These calculated values have been blurred a little, so none is exact

Within approximate HSE06, the F_O-V_Hf complex in polar orthorhombic HfO2 (remark: F_O–v_Hf(-5) may not be converged; F_O–v_Hf can rearrange into a lower defect) is found to have a transition level above valence band (-3/-5) of 5.89 eV.